These calculated values have been blurred a little, so none is exact

formula; space group; system; theory; remark; result
alpha-alumina; R-3c; aluminum-site zinc complexed with aluminum-site silicon; approximate DFT-HSE06; -; trap level Et − Ev (0/2-) 7.55 eV
c-indium oxide; -; indium-site zirconium complexed with oxygen-site carbon; approximate DFT-HSE06; C_O–Zr_In(+2) has rearranged away from the named sites; trap level Et − Ev (2+/0) 2.48 eV
hexagonal lanthanum oxide; P-3m1; lanthanum-site strontium complexed with oxygen-site fluorine; approximate DFT-HSE06; -; trap level Et − Ev (0/2-) 5.5 eV
zinc-blende boron arsenide; -; arsenic-site carbon complexed with boron-site beryllium; approximate DFT-HSE06; Be_B–C_As(0) may not be converged; trap level Et − Ev (0/-) 0.6 eV
HfZrO4 (HZO); Pc; oxygen-site fluorine complexed with oxygen-site carbon, an ordered alloy; approximate DFT-HSE06; "the host may rearrange around C_O–F_O(+5); the host may rearrange around C_O(+4)"; association energy (C(O)•••• + F(O)• ⇌ (C(O)–F(O))•••••, isolated defects minus complex) -0.16 eV
GaAs (gallium arsenide); -; arsenic-site silicon complexed with gallium-site magnesium; approximate DFT-HSE06; -; association energy (Mg(Ga)′ + Si(As)′ + 2 h⁺ ⇌ (Mg(Ga)–Si(As))×, isolated defects minus complex) -0.05 eV
4H-silicon carbide; P6_3mc; silicon-site phosphorus complexed with silicon-site magnesium; approximate DFT-HSE06; -; association energy (Mg(Si)× + P(Si)• ⇌ (Mg(Si)–P(Si))•, isolated defects minus complex) 0.17 eV
C; Fd-3m; N on C's site next to interstitial H; approximate DFT-HSE06; -; association energy (n-type limit, EF = Ec, isolated defects minus complex) 1.95 eV
α-quartz silica; -; interstitial hydrogen atom complexed with silicon-site hafnium; approximate DFT-HSE06; -; association energy (EF = Ev + Eg/2, isolated defects minus complex) 0.39 eV
AlN (aluminum nitride); -; aluminum-site titanium complexed with aluminum-site gallium; approximate DFT-HSE06; -; trap level Et − Ev (0/-) 5.43 eV
beta-silicon nitride; P6_3/m; nitrogen vacancy complexed with silicon-site magnesium; approximate DFT-HSE06; -; trap level Et − Ev (2-/3-) 5.46 eV
monoclinic hafnium oxide; P2_1/c; interstitial lithium atom complexed with a hafnium vacancy; approximate DFT-HSE06; the atom fills the vacancy; trap level Et − Ev (-/3-) 2.11 eV